All values below are estimates from a machine-learned model of what the named method would give, not calculations or measurements. Some random noise has been added.

In the case of the nearest-neighbour pair of interstitial Ag and Zn at an interstitial site in InGaAs2 (P-4m2) (remark: all defects neutral), the defect-pair binding energy from ML-estimated HSE06 is about 0.8 eV.
Modelling the centre in fluorite CaF2 resulting from the capture of interstitial Mn by a vacant F site with ML-estimated HSE06, one finds that the defect binding energy (pair and separate parts all uncharged, positive means bound) is 1.6 eV.
In the case of Ta substituting for Al directly beside one Sc atom in an interstitial position in AlAs (F-43m), the neutral-pair binding energy from ML-estimated HSE06 is 1.0 eV.
Based on ML-estimated HSE06, the pairwise binding energy for substitutional N on the O site as a nearest neighbour of Ag substituting for Si in zircon, ZrSiO4 (remark: all defects neutral) is estimated at about 0.8 eV.
Note that the ML-estimated HSE06 binding energy (neutral pair relative to its separate neutral parts, positive if bound) for substitutional Ni on the Zr site next to H substituting for O in ZrO2 is 1.0 eV.
Entry for Cu2O (Pn-3m) with the Cr_Cu substitutional defect sitting right next to Y at a site normally held by Cu: ML-estimated HSE06 binding energy (energy released when two neutral defects form a neutral pair) = about 0.8 eV.
As for the 1NN complex of substitutional Cd on the Si site with the Zn-on-Si substitution in SiO2, the neutral-pair binding energy (positive when the pair is more stable than its separate neutral parts) with ML-estimated HSE06 comes out at 2.12 eV.
In the ML-estimated HSE06 description of Cl at a site normally held by Se in the first coordination shell of a single Ba atom replacing W in monolayer WSe2, the pair dissociation energy (energy needed to split the neutral pair into isolated neutral defects) is 2.5 eV.
If you need the neutral-pair binding energy for a complex of a single Hf interstitial and one Ba atom in place of a host Hf atom at nearest-neighbour separation in HfO2 (Pca21), ML-estimated HSE06 gives about 6.6 eV.
The ML-estimated HSE06 prediction for the neutral complex binding energy of one Nb atom in an interstitial position and the P-on-C substitution in adjacent positions in the 4H-SiC lattice is about 1.1 eV.
Next is Sn at a site normally held by Sr as a nearest neighbour of C occupying one O site in tetragonal SrTiO3, where ML-estimated HSE06 puts the neutral-pair binding energy at 2.7 eV.
